{"compound": "bismuth oxide fluoride", "space_group": "R-3m", "system": "F–O exchange defect, charge: 0", "method": "ML-r2SCAN", "E_f (close antisite pair) [eV]": 0.62}
{"compound": "CuO6Rh2", "space_group": "Pmn2_1", "system": "Rh–Cu exchange defect, charge: 0", "method": "ML-r2SCAN", "E_f (close antisite pair) [eV]": 0.33}
{"compound": "O9Rb2Si4", "space_group": "P6_3/m", "system": "Si–Rb exchange defect, charge: 0", "method": "ML-r2SCAN", "E_f (close antisite pair) [eV]": 7.88}
{"compound": "Pt4Si4Y3", "space_group": "Immm", "system": "Si–Y exchange defect, charge: 0", "method": "ML-r2SCAN", "E_f (close antisite pair) [eV]": 3.92}
{"compound": "NiRh5Pt6", "space_group": "Immm", "system": "Ni and Rh on each other's sites, charge: 0", "method": "ML-r2SCAN", "E_f (close antisite pair) [eV]": -0.14}
{"compound": "Ge3O8Ti", "space_group": "P3_221", "system": "Ge–Ti exchange defect, charge: 0", "method": "ML-r2SCAN", "E_f (close antisite pair) [eV]": 0.14}
{"compound": "Ir5Li3NiZn", "space_group": "P1", "system": "Li–Ir exchange defect, charge: 0", "method": "ML-r2SCAN", "E_f (close antisite pair) [eV]": 0.35}
{"compound": "Au2Co2Zr7", "space_group": "Imm2", "system": "Au–Zr exchange defect, charge: 0", "method": "ML-r2SCAN", "E_f (close antisite pair) [eV]": 1.17}